Estimates, from a fitted model

Columns: ML-estimated band gap [electron volts]; ML-estimated Debye temperature [kelvins]; ML-estimated average volume per atom [Å³ per atom]
La2.97Ce0.03AsS5Br2 2.9 237 26.1
Rb2NaVCl6 2.6 207 26.3
MgAs2 1.6 267 23.9
RhFS 1.5 306 14.85
Ba2Ag4Sb2Mo3S12 1.6 208 23.3
Be0.74Zn0.26O 6.9 847 8.02
Ni(HS)2 1.8 311 13.14
Ca0.99Cd0.01HBr 5.2 273 19.84